Surrogate-model predictions for known or invented materials.

ML-r2SCAN gives Zr2MgP2 [P63/mmc] an enthalpy of formation of -1.11 eV atom⁻¹.
ML-r2SCAN predicts that the (010) surface of CsAuS5 [Ibam] (from the bulk band edges) has an E_vac − E_VBM of 5.27 eV.